ML estimates for possibly hypothetical materials (not simulated directly)

Calculations on Y<sub>4</sub>In<sub>2</sub>Te<sub>2</sub>Se<sub>4</sub>O<sub>21</sub> (#15) with ML-DFT (r2SCAN) yield a mean electron effective mass of 2.4 m_e.
With ML-DFT (r2SCAN), we obtain for Cu2MgAl3PS5 (P-4m2) a bulk modulus of 82 GPa.
Calculations on Ca<sub>3</sub>Ti<sub>4</sub>MnNb<sub>2</sub>Fe<sub>2</sub>N<sub>12</sub> (#63) with ML-DFT (r2SCAN) yield a formation energy of -1.3 eV/atom.
Calculations on Ge<sub>2</sub>Te<sub>3</sub> (#166) with ML-r2SCAN+D4 yield a shear modulus of 9 GPa.
Calculations on BaCa2In6O12 (P-6) with ML-DFT (r2SCAN) yield a hole mass of 6 m_e.
Calculations on the Cu(001)/orthorhombic perovskite-type LaGaO<sub>3</sub>(120) interface with ML-r2SCAN+rVV10 (remark: this method failed a lab check) yield a work of separation of 1.2 J/m².
Calculations on Ca<sub>2</sub>ZnSnO<sub>5</sub> (#36) with ML-hybrid DFT (HSE06) yield a predicted band gap of 3.7 eV.
Calculations on amorphous Te48Si35Zr17 oxide with ML-r2SCAN with HSE06's shift (remark: a learned potential made the glass; this method failed a lab check) yield a predicted Tauc gap of 3.9 eV.
With ML-DFT (r2SCAN), we obtain for Zr14ZnNi29Sn2 (R-3) a plasma frequency of 1.7 eV.
With ML-r2SCAN+rVV10, we obtain for non-crystalline Al<sub>17.9</sub>Sn<sub>11.5</sub>Zn<sub>10.3</sub>O<sub>60.2</sub> (remark: a learned potential made the glass) a Young's modulus of 132 GPa.
Calculations on non-crystalline Hf<sub>24.3</sub>Ti<sub>5.4</sub>Al<sub>2.4</sub>Zr<sub>1.7</sub>O<sub>66.3</sub> with ML-r2SCAN+rVV10 (remark: a learned potential made the glass) yield a Young's modulus of 147 GPa.
With ML-r2SCAN+rVV10, we obtain for the (10-14) surface of SrAg6Ge2 (R-3c) a surface energy of 1.0 J/m2.
Calculations on Mg on In's site in CuInO2 (R-3m) (in the growth that favours it most) with ML-r2SCAN with HSE06 band edges (remark: further charges may be stable) yield a formation energy with Fermi level in mid gap of 0.3 eV.
With ML-r2SCAN with HSE06 band edges, we obtain for the Sc<sub>5</sub>Si<sub>3</sub>/Si(111) interface, with Pt segregated at the interface (remark: this method failed a lab check) an electron barrier of 0.2 eV.
With ML-DFT (r2SCAN), we obtain for Ni2ZnIr3 (Ibam) a plasma frequency of 4.1 eV.
Calculations on CdInNS (#160) with ML-G0W0 with spin-orbit coupling yield a predicted band gap of 1.0 eV.